Machine-learning estimates, not calculations

{"compound": "diamond cubic Si", "system": "substitutional Cu dopant complexed with a substitutional Sn dopant (Cu_Si–Sn_Si)", "method": "estimated HSE06", "remark": "shallow levels aren't counted", "(1+/0) charge transition level above the VBM [eV]": 0.07}
{"compound": "zinc-blende BN", "system": "migration of the La interstitial, q=+3", "method": "surrogate r2SCAN", "migration barrier [eV]": 2.88}
{"compound": "4H-SiC", "space_group": "P63mc", "system": "Se on C's site next to interstitial N", "method": "ML-predicted HSE06", "pairing energy for neutral defects (> 0 is attractive) [eV]": 1.22}
{"compound": "monoclinic ZrO₂", "system": "vacancy-assisted diffusion of substitutional As on O sites, q=-1", "method": "ML-predicted HSE06", "migration barrier [eV]": 3.03}
{"compound": "bixbyite Y₂O₃", "system": "N at the O position complexed with Ti at the Y position (N_O–Ti_Y)", "method": "ML-predicted HSE06", "pairing energy for N_O¹⁻ + Ti_Y¹⁻ ⇌ (N_O–Ti_Y)²⁻ (> 0 is attractive) [eV]": 0.08}
{"compound": "cubic InP", "space_group": "No. 216", "system": "Se at the P position complexed with a Cr interstitial defect (Se_P–Crᵢ)", "method": "estimated HSE06", "remark": "shallow levels aren't counted", "(3+/2+) charge transition level above the VBM [eV]": 0.03}
{"compound": "zinc-blende Si₀.₅Ge₀.₅", "space_group": "No. 216", "system": "N at the Ge position complexed with Sn at the Ge position (N_Ge–Sn_Ge), chemically ordered alloy", "method": "surrogate HSE06", "pairing energy for neutral defects (> 0 is attractive) [eV]": 0.23}
{"compound": "monoclinic HfO₂", "space_group": "No. 14", "system": "In at the Hf position complexed with Nb at the Hf position (In_Hf–Nb_Hf)", "method": "estimated HSE06", "pairing energy for In_Hf⁰ + Nb_Hf¹⁺ ⇌ (In_Hf–Nb_Hf)¹⁺ (> 0 is attractive) [eV]": 0.12}